ML-r2SCAN with HSE06's shift predicts that non-crystalline tin-germanium-tellurium (25 at.% Sn, 62 at.% Ge and 13 at.% Te) (remark: a learned potential made the glass; this method failed a lab check) has a predicted Tauc gap of 0.27 eV. ML-r2SCAN with HSE06's shift predicts that non-crystalline gallium-germanium (46 at.% Ga and 54 at.% Ge) (remark: a learned potential made the glass; this method failed a lab check) has a predicted Tauc gap of 0.65 eV.